ML-DD-RSH-CAM predicts that a copper-site vacancy in InCu₂BTe₄ (space group I-4) (remark: further charges may be stable) has a (0/1−) acceptor level above the valence band of 0.03 eV.
ML-r2SCAN+U+rVV10 gives MnTlLiI₄ (space group I-4) an enthalpy of formation of -0.88 eV per atom.
ML-r2SCAN with HSE06 band edges gives Ca on β-Ga2O3(-201) (remark: this method failed a lab check) an n-type Schottky barrier of -0.29 eV.
ML-r²SCAN gives TiSrSiO₅(001) (space group C2/c) an ionization potential of 6.20 eV.
ML-r²SCAN predicts that SnCo₆Nb₃Sb₂ (space group R-3m) has a modulus of rigidity (G) of 75 GPa.
ML-r2SCAN+rVV10 predicts that ML MoTe₂ in contact with Zr(0001) has an unrelaxed work of adhesion of 1.67 J/m².
ML-r2SCAN+rVV10 gives a-Se₀.₄₉Zn₀.₃₈P₀.₁₃ (remark: a learned potential made the glass) a mass density ρ_m of 4.49 g/cm³.
ML-r²SCAN predicts that Rh₇PdFe₃NbZr₆ (space group Pnnm) has a B_0 of 180 GPa.